According to ML-r2SCAN, PtSi$_3$(110) surface (Pm$\bar{3}$m) has a WF of 4.7 eV.